Surrogate-model predictions

Within estimated HSE06, the complex formed by lanthanum on the indium site and nitrogen on the oxygen site (La_{In}–N_{O}) in cubic In2O3 (remark: shallow levels aren't counted) is found to have a (2+/+) charge transition level above the VBM of 1.65 eV. The complex formed by cadmium on the zirconium site and gallium on the zirconium site (Cd_{Zr}–Ga_{Zr}) in baddeleyite (ZrO2) was studied in ML-predicted HSE06 (remark: shallow levels aren't counted), where its (+/0) charge transition level above the VBM equals 0.57 eV. The complex formed by arsenic on the silicon site and lutetium on the silicon site (As_{Si}–Lu_{Si}) in alpha-quartz SiO2 was studied in ML-estimated HSE06 (remark: shallow levels aren't counted), where its (+/0) charge transition level above the VBM equals 1.03 eV. Within ML-predicted r²SCAN, In migration by the vacancy mechanism in ZnSe (F-43m) (zinc-blende, on Zn's site, paired with a vacancy of Zn, charge -1) is found to have a migration barrier of 1.56 eV. Within ML-estimated HSE06, the complex formed by bismuth on the carbon site and sulfur on the carbon site (Bi_{C}–S_{C}) in 4H-SiC is found to have a binding energy (Bi_{C} (q = +1) + S_{C} (q = +2) ⇌ (Bi_{C}–S_{C}) (q = +3), energy cost of separating the pair) of -0.76 eV. The complex formed by iron on the aluminum site and the aluminum vacancy (Fe_{Al}–V_{Al}) in AlN was studied in ML-HSE06, where its binding energy (Fermi level in the middle of the gap, energy cost of separating the pair) equals 0.4 eV. Within ML-predicted HSE06, tantalum interstitial migration in Y3Al5O12 (Ia-3d) (garnet, 3+ charge state) is found to have a migration barrier of 1.52 eV. Within ML-predicted HSE06, the complex formed by aluminum on the boron site and a cobalt interstitial (Al_{B}–Co_{i}) in h-BN (remark: shallow levels aren't counted) is found to have a (+/0) charge transition level above the VBM of 3.18 eV. The complex formed by boron on the gallium site and titanium on the gallium site (B_{Ga}–Ti_{Ga}) in monoclinic Ga2O3 was studied in surrogate HSE06, where its binding energy (Fermi level at the host's own trapped hole's level, energy cost of separating the pair) equals -0.14 eV. Within ML-predicted r²SCAN, Ta migration by the interstitial mechanism in TiO2 (P42/mnm) (rutile, charge +5) is found to have a migration barrier of 1.32 eV. The complex formed by nitrogen on the oxygen site and strontium on the germanium site (N_{O}–Sr_{Ge}) in rutile GeO2 was studied in ML-predicted HSE06 (remark: shallow levels aren't counted), where its acceptor ionization energy (0/-) equals 1.63 eV. Li on Ga's site next to a vacancy of Ga in wurtzite GaN (P63mc) was studied in surrogate HSE06, where its binding energy (Li_{Ga} (q = -2) + V_{Ga} (q = -1) ⇌ (Li_{Ga}–V_{Ga}) (q = -3), energy cost of separating the pair) equals -0.49 eV. Within ML-r²SCAN, P migration by the vacancy mechanism in Al2O3 (C2/m) (θ-phase, on O's site, paired with a vacancy of O, charge -1) is found to have a migration barrier of 4.36 eV. Within ML-predicted HSE06, the complex formed by substitutional indium and a nickel interstitial (In_{Ge}–Ni_{i}) in Ge is found to have a binding energy (Fermi level at the valence band maximum, energy cost of separating the pair) of 0.39 eV. Within surrogate HSE06, the complex formed by beryllium on the gallium site and titanium on the gallium site (Be_{Ga}–Ti_{Ga}) in GaAs (remark: shallow levels aren't counted) is found to have a (0/-) charge transition level below the CBM of 0.41 eV. The complex formed by substitutional sulfur and a beryllium interstitial (S_{C}–Be_{i}) in cubic diamond (C) was studied in surrogate HSE06 (remark: shallow levels aren't counted), where its (2+/+) charge transition level above the VBM equals 2.24 eV. A bromine dopant on an arsenic site adjacent to the boron vacancy in cubic boron arsenide (F$\bar{4}$3m) was studied in estimated HSE06 (remark: shallow levels aren't counted), where its donor ionization energy (+/0) equals 1.43 eV. Within ML-estimated r²SCAN, helium interstitial migration in Pt is found to have a migration barrier of 0.55 eV. Within ML-HSE06, the complex formed by aluminum on the tin site and phosphorus on the oxygen site (Al_{Sn}–P_{O}) in tetragonal rutile SnO2 (remark: shallow levels aren't counted) is found to have a (5+/4+) charge transition level below the CBM of 2.42 eV. Within estimated HSE06, the complex formed by lutetium on the indium site and a hydrogen interstitial (Lu_{In}–H_{i}) in InP is found to have a binding energy (Fermi level at the valence band maximum, energy cost of separating the pair) of 0.21 eV. The complex formed by lutetium on the magnesium site and titanium on the magnesium site (Lu_{Mg}–Ti_{Mg}) in MgO was studied in estimated HSE06, where its binding energy (Lu_{Mg} (q = +1) + Ti_{Mg} (q = +1) ⇌ (Lu_{Mg}–Ti_{Mg}) (q = +2), energy cost of separating the pair) equals -0.37 eV. Within surrogate HSE06, Nb on Ga's site next to interstitial H in CuAu-I ordered InGaAs2 (P-4m2) (an ordered alloy) is found to have a binding energy (Nb_{Ga} (q = 0) + H_{i} (q = +1) ⇌ (Nb_{Ga}–H_{i}) (q = +1), energy cost of separating the pair) of 0.35 eV. La on W's site next to Re on W's site in 2H-WS2 (P63/mmc) was studied in estimated HSE06, where its binding energy (La_{W} (q = -1) + Re_{W} (q = +1) ⇌ (La_{W}–Re_{W}) (q = 0), energy cost of separating the pair) equals 0.64 eV. The complex formed by zinc on the zirconium site and the silicon vacancy (Zn_{Zr}–V_{Si}) in zircon (ZrSiO4) was studied in ML-HSE06, where its binding energy (Fermi level at the valence band maximum, energy cost of separating the pair) equals 1.36 eV. Within ML-r²SCAN, ruthenium interstitial migration in HfO2 (P21/c) (monoclinic, 4+ charge state) is found to have a migration barrier of 3.19 eV. Phosphorus interstitial migration in CdTe (3+ charge state) was studied in ML-predicted HSE06, where its migration barrier equals 1 eV. P migration by the vacancy mechanism in Al (Fm-3m) (fcc, on Al's site, paired with a vacancy of Al) was studied in surrogate r²SCAN, where its migration barrier equals 0.93 eV. Within ML-HSE06, Pd migration by the interstitial mechanism in AlAs (F-43m) (zinc-blende, charge +1) is found to have a migration barrier of 0.43 eV. Within ML-HSE06, the complex formed by indium on the silicon site and phosphorus on the silicon site (In_{Si}–P_{Si}) in beta-Si3N4 is found to have a binding energy (In_{Si} (q = -1) + P_{Si} (q = +1) ⇌ (In_{Si}–P_{Si}) (q = 0), energy cost of separating the pair) of 0.8 eV. Si migration by the interstitial mechanism in Cu2O (Pn-3m) (cuprite, charge 0) was studied in surrogate r²SCAN, where its migration barrier equals 0.66 eV. Within ML-predicted r²SCAN, phosphorus interstitial migration in ordered Hf0.5Zr0.5O2 (Pc) (ordered ferroelectric, 1+ charge state) is found to have a migration barrier of 1.1 eV. The complex formed by titanium on the tungsten site and zinc on the tungsten site (Ti_{W}–Zn_{W}) in 2H-WSe2 was studied in ML-predicted HSE06, where its binding energy (Ti_{W} (q = -1) + Zn_{W} (q = 0) ⇌ (Ti_{W}–Zn_{W}) (q = -1), energy cost of separating the pair) equals 0.51 eV.